Machine-learning estimates, not calculations

Q: What does surrogate r²SCAN+rVV10 give for BiInO3(110) grown on rhombohedral CuAlO2(01-12)?
A: The work of separation is 0.81 J/m².

Task: estimate the surrogate r²SCAN+rVV10 result for Na(110) on C(001) (diamond structure) (remark: this method failed its lab check).
Answer: work of separation 1.21 J/m²